Neither calculated nor measured, every value below is a machine-learned model's estimate of what the named method would find. Some random noise has been added.

For the bulk-to-interface segregation energy for the nitrogen-on-Si substitution at the interface of Si(100) with an overlayer of Al₂Ti₂O₇ (remark: an idealized interface; a learned potential made the glass), the ML-predicted DFT (r2SCAN) value is about -1.6 eV.
For the vanadium interstitial located at the Si(110)/Ta boundary (remark: an idealized interface), ML-predicted DFT (r2SCAN) gives the dopant segregation energy (best interface site relative to the semiconductor interior, negative if the interface is preferred) as -3.2 eV.
The short answer is that the ML-predicted DFT (r2SCAN) energy of segregation (dopant at the optimal interface site minus dopant in the semiconductor) for substitutional aluminum at the buried interface of ZrVSi-covered Si(110) (remark: an idealized interface) is -1.40 eV.
ML-predicted hybrid DFT (HSE06) puts the binding energy (positive if they attract) (between neutral defects) for the V_Ge–Ca_Si complex in zinc-blende SiGe (F-43m, an ordered alloy) at about 2.98 eV.
In the ML-predicted r2SCAN+rVV10 description of Fe(110) in contact with Sn-terminated 211 MAX-type Zr₂SnC(0001) across an interface containing fluorine at a coverage of 1/3 ML (remark: this method has passed no lab check, and failed one on pairs that react), the film-substrate work of separation (including relaxation, with the impurity remaining on the surface where it is more stable) is 1.7 J m⁻².
We report the ML-predicted hybrid DFT (HSE06) binding energy (neutral pair from neutral constituents, positive if bound) for V(O)-Ta(Sn) in rutile tin(IV) oxide (P42/mnm) as -0.4 eV.
Here the work of adhesion (energy per area to part the interface into relaxed surfaces, leaving the impurity where the energy is lower) for K(110) in contact with TaN(110) (rock salt type) across an interface containing phosphorus impurities at 1.6e14 cm⁻² (remark: not checked against measurements) is given by ML-predicted DFT (r2SCAN) as about 1.16 J m⁻².
ML-predicted r2SCAN+rVV10 puts the relaxed interfacial work of separation for AgMg(110) on Si-terminated 312 MAX-type Ti₃SiC₂(0001) with 9.0 atoms/nm² of boron between them (remark: this method has passed no lab check, and failed one on pairs that react) at 1.87 J m⁻².
ML-predicted DFT (r2SCAN) | a layer of Ta(110) on a substrate of M′-fergusonite-type YTaO₄(010) with carbon at an areal density of 6.5 nm^-2 sandwiched between them (remark: not checked against measurements) | impurity-modified work of separation | 0.1 J m⁻²
